At the ML-r2SCAN+rVV10 level, Ca2HfN4Sn (Pmn2_1, no. 31) shows a formation energy of -1.15 eV/atom.
According to ML-r2SCAN+rVV10 with HSE06 band edges, Sb on Sn's site in SnS2 (R-3m) (remark: further charges may be stable) has a transition level above valence band (+1/0) of 1.45 eV.
At the ML-r2SCAN+rVV10 level, Ag(001) on top of rutile-type GeO2(101) (remark: this method failed a lab check) shows a work of separation of 1.17 J/m².
According to ML-r2SCAN+rVV10 with HSE06 band edges, 1L-PtSe2 on an AuIn2(111) electrode (remark: this method failed a lab check) has an electron barrier of 0.75 eV.
At the ML-r2SCAN+rVV10 with HSE06 band edges level, the point defect V_S in Ca3In6PbS13 (P6_3/m, no. 176) (remark: further charges may be stable) shows a transition level above valence band (0/-1) of 2.15 eV.
At the ML-r2SCAN+rVV10 level, the (101) surface of Li2SrSnS4 (I-42m) shows a surface energy of 0.66 J/m2.
At the ML-HSE06 level, the (11-20) surface of Y3ScO6 (R-3) (from the bulk band edges) shows an ionization energy of 5.65 eV.
At the ML-r2SCAN level, Co in hcp Co at 400 K shows a free energy of segregation to grain boundaries of -0.11 eV.
According to ML-r2SCAN+rVV10, W(110) on AlF3(11−20) (rhombohedral trifluoride structure) (remark: this method failed a lab check) has a work of separation of 0.64 J/m².
At the ML-r2SCAN level, the (101) surface of Ti5NbZn2 (I4/mmm) shows a surface energy of 2.01 J/m2.
According to ML-HSE06, LiIn4Al3As6S2 (P-4) has an estimated band gap of 1.56 eV.
At the ML-r2SCAN level, CaY2Zn2 (P4/mbm, no. 127) shows a plasma frequency of 2.70 eV.
According to ML-r2SCAN+U, NiO4RuZn (P3, no. 143) has a mean electron effective mass of 4.5 m_e.
At the ML-r2SCAN+rVV10 level, 1L-phosphorene on a TiN(100) electrode shows a unrelaxed work of separation of 0.93 J/m².
According to ML-r2SCAN+rVV10, Sr(111) on top of NaCl(001) (remark: this method failed a lab check) has a work of separation of 0.23 J/m².
At the ML-r2SCAN+rVV10 with HSE06 band edges level, Fm-3m Ag(110) on Fm-3m LiF(100) (remark: this method failed a lab check) shows an electron barrier of 5.37 eV.